Surrogate-model predictions

Task: estimate the surrogate HSE06 hybrid DFT result for diffusion of interstitial P in ordered Hf0.5Zr0.5O2 (Pc, no. 7) (ordered ferroelectric, triply positive).
Answer: migration barrier 1.49 eV

Q: What does surrogate r2SCAN meta-GGA give for Lu migration by the vacancy mechanism in TiSi2 (Fddd) (C54, on Ti's site, paired with a vacancy of Ti)?
A: The migration barrier is 4.25 eV.